Estimated by a model fitted to DFT

Task: estimate the surrogate HSE06 result for an O interstitial beside S on the Se site in 2H-WSe2.
Answer: energy gain upon S_Se(0) + O_i(0) → S_Se–O_i(0) 0.28 eV

Q: What does ML-estimated HSE06 give for interstitial N atoms, q = -1 in α-Al2O3?
A: The activation energy for migration is 2.09 eV.

Q: What does estimated HSE06 give for I_int [+3] in bixbyite In2O3?
A: The migration energy is 1.51 eV.

Q: What does ML-estimated HSE06 give for an interstitial F atom as a nearest neighbour of Na on the Si sublattice in α-quartz SiO2?
A: The binding energy with the Fermi level at the valence band's top is 1.48 eV.

Q: What does ML-estimated r2SCAN give for Si on interstitial sites with charge +1 in ZnTe [F-43m] (zinc-blende)?
A: The energy barrier for diffusion (excluding formation) is 0.72 eV.

Task: estimate the surrogate HSE06 result for S at a site normally held by C directly beside Mn at an interstitial site in 4H-SiC [P63mc].
Answer: binding energy (positive if they attract) (S_C(0) + Mn_i(0) → S_C–Mn_i(0)) 0.86 eV

Task: estimate the surrogate HSE06 result for an empty Si lattice site and a single Pd atom replacing Si side by side in silicon (remark: shallow levels aren't counted).
Answer: -1/-2 ionization level above the VBM 0.82 eV

Q: What does ML-predicted HSE06 give for the La-on-Zr substitution in the first coordination shell of Ge substituting for Zr in HfZrO4 [Pc] (an ordered alloy)?
A: The binding energy of the complex formed via Ge_Zr(0) + La_Zr(0) → Ge_Zr–La_Zr(0) is 0.67 eV.

Q: What does ML-HSE06 give for silver on the strontium site paired with yttrium on the strontium site in tetragonal SrTiO3?
A: The charge-conserving binding energy for Ag_Sr(-1) + Y_Sr(+1) → Ag_Sr–Y_Sr(0) is -0.04 eV.

Q: What does ML-estimated HSE06 give for the nearest-neighbour pair of an empty N lattice site and one Y atom in place of a host Ga atom in wurtzite GaN?
A: The binding energy of the complex formed via Y_Ga(0) + v_N(+3) → Y_Ga–v_N(+3) is 0.42 eV.

Q: What does estimated r2SCAN give for the +2 state of mobile interstitial Be in ZrO2 (tetragonal)?
A: The migration barrier is 0.92 eV.

Q: What does surrogate HSE06 give for F on O's site next to N on O's site in bixbyite Sc2O3 (remark: shallow levels aren't counted)?
A: The location of ε(+2/+1) above the valence band edge is 1.69 eV.

Q: What does surrogate r2SCAN give for the interstitial Ta atom, q = +2 in GaAs [F-43m] (zinc-blende)?
A: The energy barrier for diffusion (excluding formation) is 1.89 eV.

Q: What does estimated HSE06 give for Y on Ca's site next to a vacancy of Ca in CaF2 [Fm-3m] (remark: shallow levels aren't counted)?
A: The E(0/-1) − E_VBM is 1.51 eV.

Q: What does ML-predicted HSE06 give for the Al-on-Ge substitution and the Au_Ge substitutional defect side by side in diamond-cubic Ge?
A: The binding energy (positive if they attract) (Al_Ge(-1) + Au_Ge(0) → Al_Ge–Au_Ge(-1)) is 0.48 eV.

Task: estimate the ML-estimated HSE06 result for the +4 state of Si_i in rhombohedral LiTaO3.
Answer: migration barrier 2.5 eV

Task: estimate the ML-estimated HSE06 result for a single Ca atom replacing Ti in the first coordination shell of Na at a site normally held by Ti in rutile TiO2 [P42/mnm].
Answer: complex binding energy for total charge -1 0.69 eV

Task: estimate the ML-predicted HSE06 result for a complex of a single Al atom replacing Zn and Si substituting for S at nearest-neighbour separation in zinc-blende ZnS [F-43m].
Answer: Fermi-level-dependent binding energy at the conduction band's bottom 1.38 eV

Task: estimate the ML-HSE06 result for Ba at a site normally held by Hf next to O at an interstitial site in monoclinic HfO2.
Answer: binding energy (positive if they attract) (Ba_Hf(0) + O_i(+1) → Ba_Hf–O_i(+1)) 1.53 eV

Task: estimate the estimated HSE06 result for a chlorine interstitial beside rhenium in place of one lanthanum atom in hexagonal La2O3 [P-3m1] (remark: shallow levels aren't counted).
Answer: +1/0 level, VBM-referenced 3.3 eV

Task: estimate the ML-HSE06 result for a nearest-neighbor pair of O in place of one La atom and substitutional Nb on the La sublattice in rhombohedral LaAlO3 [R-3c].
Answer: defect-pair binding energy for Nb_La(+1) + O_La(-1) → Nb_La–O_La(0) 1.18 eV

Task: estimate the estimated r2SCAN result for the S_O-V_O pair [-2] in BeO (wurtzite).
Answer: kinetic barrier to long-range diffusion 5.51 eV

Task: estimate the ML-HSE06 result for the first-neighbour pair formed by substitutional Ni on the Ga site and a single As atom replacing O in β-Ga2O3 [C2/m].
Answer: fixed-charge binding energy (q = +6) 1.79 eV

Q: What does ML-predicted HSE06 give for the 1NN complex of a single F interstitial with Be occupying one Zn site in InGaZnO4 [P2/m] (an ordered alloy)?
A: The binding energy in the neutral charge state is 0.55 eV.

Task: estimate the ML-predicted DFT-HSE06 result for Zn on Al's site next to interstitial vanadium (V, which isn't a vacancy) in wurtzite AlN [P63mc].
Answer: E_b (energy released on pairing) for n-type limit, E_F = E_c 0.24 eV

Q: What does ML-HSE06 give for In on W's site next to Sc on W's site in 2H-WS2 [P63/mmc]?
A: The pair binding energy at total charge -1 is -0.04 eV.

Q: What does ML-predicted HSE06 give for a complex of Li substituting for Sn and N substituting for O in rutile SnO2?
A: The charge-neutral pair binding energy is 3.01 eV.

Task: estimate the surrogate HSE06 result for La substituting for Si paired with a Se_N substitution in beta-Si3N4 [P63/m].
Answer: neutral complex dissociation energy 4.62 eV

Task: estimate the surrogate HSE06 result for a complex of a selenium atom occupying an oxygen site and a N_i interstitial in wurtzite ZnO.
Answer: neutral-state association energy -0.13 eV

Q: What does ML-HSE06 give for Sr on Ga's site next to Zr on Ga's site in zinc-blende GaP [F-43m]?
A: The binding energy with the Fermi level at the valence band's top is 0.23 eV.

Q: What does ML-estimated HSE06 give for one Be atom in place of a host Ge atom as a nearest neighbour of substitutional Be on the Ge site in quartz-type GeO2?
A: The binding energy (positive if they attract) (Fermi level at the conduction band's bottom) is -2.28 eV.

Task: estimate the ML-estimated HSE06 result for the Nb-on-C substitution paired with an extra Mn atom between lattice sites at nearest-neighbour distance in diamond.
Answer: binding energy for Nb_C(0) + Mn_i(0) → Nb_C–Mn_i(0) 2.96 eV